Learned estimates of DFT results for materials that may not exist (not calculations).

According to ML-r²SCAN+U and HSE06, Co3MnO8 [P63mc] has a strongest infrared line of 544 cm-1. According to ML-r²SCAN+U, Sr2NiCoSi4O12 [C2] (at 300 K) has a lattice thermal diffusivity of 2.16 mm²/s.